* Nb3Te on top of SiGe(100): ML-r2SCAN interface energy 0.59 J/m²
* HfFeRh2 (space group Fm-3m), Rh vacancy (V_Rh) diffusion, path: the easiest: ML-r²SCAN on a learned potential's paths migration barrier 1.59 eV